Estimated by a model fitted to DFT

ML-estimated r2SCAN+rVV10 predicts that the rhombohedral RbHoSe2(10-14)/orthorhombic V2MoO8(010) interface has an ideal work of separation (W_sep) of 1 J m⁻².
ML-estimated r2SCAN+rVV10 gives the tetragonal Nb4O5(100)/cubic Pt(111) interface an ideal work of separation (W_sep) of 4.6 J m⁻².
ML-estimated r2SCAN+rVV10 predicts that the tetragonal TiAl3(101)/orthorhombic BiTi8O7(010) interface has an ideal work of separation (W_sep) of 2 J m⁻².
ML-estimated r2SCAN+rVV10 predicts that the cubic NbRuSb(110)/cubic MgS(100) interface has an ideal work of separation (W_sep) of 1.1 J m⁻².
ML-estimated r2SCAN+rVV10 gives Fm-3m NaCl(100) on Fm-3m MnSe(100) an ideal work of separation (W_sep) of 0.7 J m⁻².
ML-estimated r2SCAN+rVV10 predicts that the hexagonal Hf5Si3(10-10)/cubic HoRh(110) interface has an ideal work of separation (W_sep) of 3.3 J m⁻².
ML-estimated r2SCAN+rVV10 predicts that the orthorhombic SrY2O4(001)/cubic KI(110) interface has an ideal work of separation (W_sep) of 0.4 J m⁻².
ML-estimated r2SCAN+rVV10 predicts that the tetragonal Nb5Si3(100)/cubic Ta(100) interface has an ideal work of separation (W_sep) of 4.4 J m⁻².
ML-estimated r2SCAN+rVV10 predicts that the tetragonal WB(001)/hexagonal CdS(11-20) interface (remark: this method failed a lab check: work of separation) has an ideal work of separation (W_sep) of 1.1 J m⁻².
ML-estimated r2SCAN+rVV10 gives the rhombohedral Sr3V2O8(01-12)/cubic MgS(100) interface an ideal work of separation (W_sep) of 0.8 J m⁻².
ML-estimated r2SCAN+rVV10 predicts that the cubic Ag(111)/hexagonal Cd(10-10) interface has an ideal work of separation (W_sep) of 1.8 J m⁻².
ML-estimated r2SCAN+rVV10 gives the cubic GeTe(100)/SiC(110) [F-43m] interface an ideal work of separation (W_sep) of 1.6 J m⁻².
ML-estimated r2SCAN+rVV10 predicts that the cubic Pb(111)/orthorhombic CaCl2(100) interface (remark: this method failed a lab check: work of separation) has an ideal work of separation (W_sep) of 0.2 J m⁻².
ML-estimated r2SCAN+rVV10 predicts that the cubic RhSi(110)/cubic Mg2Sn(110) interface (remark: this method failed a lab check: work of separation) has an ideal work of separation (W_sep) of 1.9 J m⁻².
ML-estimated r2SCAN+rVV10 gives the cubic Al(110)/rhombohedral BaTiF6(10-10) interface (remark: this method failed a lab check: work of separation) an ideal work of separation (W_sep) of 0.5 J m⁻².
ML-estimated r2SCAN+rVV10 gives Fm-3m Ni(111) on Fm-3m BaF2(111) (remark: this method failed a lab check: work of separation) an ideal work of separation (W_sep) of 0.6 J m⁻².